Properties predicted by machine learning for real and hypothetical materials (not simulated directly):

amorphous Tb0.7La0.3O1.35N0.34 on 4H-SiC by ML-r2SCAN with hybrid band edges (remark: a learned potential made the glass; this method failed a lab check; 4f levels left out) => ΔEc (Tb0.7La0.3O1.35N0.34 relative to 4H-SiC) -0.05 eV
a-CaTiO3 gate dielectric on ML MoS2 by ML-r2SCAN with hybrid band edges (remark: a learned potential made the glass; this method failed a lab check) => ΔEc (CaTiO3 relative to MoS2) 2.54 eV
a-Be0.8Ti0.2O1.2 gate dielectric on ML MoS2 by ML-r2SCAN with hybrid band edges (remark: a learned potential made the glass; this method failed a lab check) => ΔEc (Be0.8Ti0.2O1.2 relative to MoS2) 2.09 eV
amorphous Al0.8In0.2O1.5 on monolayer MoS2 by ML-r2SCAN with hybrid band edges (remark: a learned potential made the glass; this method failed a lab check) => ΔEc (Al0.8In0.2O1.5 relative to MoS2) 1.03 eV